Learned estimates of DFT results for known or invented materials.

ML-HSE06 with spin–orbit coupling run on GaSb/In0.0625Al0.5Ga0.4375Sb on GaSb(001) (remark: this method failed a lab check) finished: band offset CBM(In₀.₀₆₂₅Al₀.₅Ga₀.₄₃₇₅Sb) − CBM(GaSb) = 0.4 eV
ML-HSE06 with spin–orbit coupling run on interface of ZnSe with In₀.₆₈₇₅Al₀.₁₂₅Ga₀.₁₈₇₅As₀.₁₈₇₅P₀.₈₁₂₅ (substrate: InP(110)) (remark: this method failed a lab check) finished: band offset CBM(In₀.₆₈₇₅Al₀.₁₂₅Ga₀.₁₈₇₅As₀.₁₈₇₅P₀.₈₁₂₅) − CBM(ZnSe) = 0.0 eV